Calculated results with some random noise added

{"formula": "GaN (gallium nitride)", "case": "Mn-Sc pair (MnGa–ScGa)", "xc": "approximate HSE06", "complex binding energy (Mn_Ga^0 + Sc_Ga^0 → (Mn_Ga-Sc_Ga)^0, positive if bound) [eV]": 0.29}
{"formula": "monoclinic HfO2", "sg": "P21/c", "case": "N on O's site next to interstitial Cu", "xc": "approximate HSE06", "complex binding energy (N_O^- + Cu_i^+ → (N_O-Cu_i)^0, positive if bound) [eV]": 1.21}
{"formula": "Al2O3 (alumina)", "sg": "R-3c", "case": "As interstitial migration, corundum, charge state -1", "xc": "approximate HSE06", "Em (3D) [eV]": 1.46}
{"formula": "ordered Hf0.5Zr0.5O2", "sg": "Pc", "case": "Al-Ta pair (AlHf–TaHf), chemically ordered alloy", "xc": "approximate HSE06", "complex binding energy (Al_Hf^- + Ta_Hf^- → (Al_Hf-Ta_Hf)^2-, positive if bound) [eV]": -0.11}